Properties predicted by machine learning for materials that may not exist (not calculations).

When BaVAuZn5 [Amm2] is calculated with ML-DFT (r2SCAN), the average sound velocity is 2.08 km s⁻¹.